Estimates for ideal, clean interfaces

Formula; Theory; Remark; Work of separation [J/m²]
film of La2BiO2(101) [I4/mmm] on BaZnOS(011) [Cmcm]; ML-estimated r2SCAN+rVV10; this method failed a lab check: work of separation; 1.16
film of ScSi(001) [Cmcm] on LaAlO3(10-14) [R-3c]; ML-estimated r2SCAN+rVV10; this method failed a lab check: work of separation; 1.6
OsB2(210)/Os(0001) interface; ML-estimated r2SCAN+rVV10; this method has passed no lab check, and failed one on pairs that react; 4.17
Ni(111) on Sr-ended SrHfO3(101) (orthorhombic perovskite structure); ML-estimated r2SCAN+rVV10; this method failed a lab check: a work of adhesion's change between two substrates; 1.43
film of Al(110) [Fm-3m] on YPt2(100) [Fd-3m]; ML-estimated r2SCAN+rVV10; -; 3.57
I4/mcm Nb5Si3(101) on P63/mmc Hf(0001); ML-estimated r2SCAN+rVV10; -; 4.12
film of PaAs(100) [Fm-3m] on Rb2TeCl6(110) [Fm-3m]; ML-estimated r2SCAN+rVV10; this method failed a lab check: work of separation; 1.48
Fm-3m TbTe(100) on P6/mmm NbB2(10-11); ML-estimated r2SCAN+rVV10; -; 1.49
film of GdScO3(100) [Pnma] on Rb2S(110) [Fm-3m]; ML-estimated r2SCAN+rVV10; -; 0.93
Pnnm InS(010) on P212121 BaGeO3(001); ML-estimated r2SCAN+rVV10; -; 0.73
film of CoO(100) [Fm-3m] on HfSe2(0001) [P-3m1]; ML-estimated r2SCAN+rVV10; -; 0.67
film of Ti3AlC2(0001) [P6_3/mmc] on Ti2GaC(0001) [P6_3/mmc]; ML-estimated r2SCAN+rVV10; -; 4.82
film of MnIr(110) [P4/mmm] on AgScSe2(10-12) [P-3m1]; ML-estimated r2SCAN+rVV10; this method failed a lab check: work of separation; 2.09
film of YSi2(001) [I4_1/amd] on InGaSb2(001) [P-4m2] [zincblende (100)]; ML-estimated r2SCAN+rVV10; this method failed a lab check: work of separation; 0.94
film of CaTi2O4(001) [Cmcm] on Ra(110) [Im-3m]; ML-estimated r2SCAN+rVV10; -; 0.78
film of Pt(110) [Fm-3m] on TaAs(103) [I4_1md]; ML-estimated r2SCAN+rVV10; -; 3.5
I-4 Cu2ZnSnS4(001) on I41/a SrMoO4(001); ML-estimated r2SCAN+rVV10; -; 0.86
film of PdSb2(100) [Pa-3] on CaO2(001) [I4/mmm]; ML-estimated r2SCAN+rVV10; this method failed a lab check: work of separation; 1.14
film of CrB(111) [Cmcm] on RbTbSe2(10-11) [R-3m]; ML-estimated r2SCAN+rVV10; this method failed a lab check: work of separation; 0.85
Pm-3n W(110) on P-3m1 Ba3MgNb2O9(11-20); ML-estimated r2SCAN+rVV10; this method failed a lab check: work of separation; 1.91
Fm-3m Ac(110) on I-42d MgSiAs2(101); ML-estimated r2SCAN+rVV10; this method failed a lab check: work of separation; 1.87
film of Cr3C2(001) [Pnma] on TiGa3(001) [I4/mmm]; ML-estimated r2SCAN+rVV10; -; 4.52
film of Cu2MgSiS4(010) [Pmn2_1] on CdSe(110) [F-43m]; ML-estimated r2SCAN+rVV10; -; 0.55
Fddd TiSi2(111) on P63/mmc NiSb(10-10); ML-estimated r2SCAN+rVV10; -; 1.77